Estimates for ideal, clean interfaces

P4/mmm NbIr(110) on C2/m Nb6C5(021) by ML-r2SCAN+rVV10 => work of separation per unit area 4.55 J/m2